Surrogate-model predictions

With ML-predicted r2SCAN+rVV10, we obtain for ε-Ni3N(0001) deposited on rutile-type IrO2(101) an interfacial work of separation of 3.3 J m-2.
Calculations on I41md NbAs(101) on Pnma PtSi(100) with ML-predicted r2SCAN+rVV10 yield an interfacial work of separation of 3.19 J m-2.
With ML-predicted r2SCAN+rVV10, we obtain for face-centered cubic Au(110) deposited on orthorhombic Ru2Si(100) an interfacial work of separation of 3.28 J m-2.
With ML-predicted r2SCAN+rVV10, we obtain for cubic MgPd(100) deposited on rhombohedral BaSnF6(10-10) (remark: this method failed a lab check: work of separation) an interfacial work of separation of 1.57 J m-2.
Calculations on tetragonal Mn2Au(001) deposited on cubic SrS(100) with ML-predicted r2SCAN+rVV10 (remark: this method failed a lab check: work of separation) yield an interfacial work of separation of 0.92 J m-2.
Calculations on hexagonal Mg(0001) deposited on hexagonal Ru2B3(10-10) with ML-predicted r2SCAN+rVV10 yield an interfacial work of separation of 2.92 J m-2.
With ML-predicted r2SCAN+rVV10, we obtain for Pbca PdSe2(001) on F-43m InP(100) an interfacial work of separation of 0.64 J m-2.
Calculations on hexagonal LiPd(10-11) deposited on CsCl-type TbMg(111) with ML-predicted r2SCAN+rVV10 yield an interfacial work of separation of 2.27 J m-2.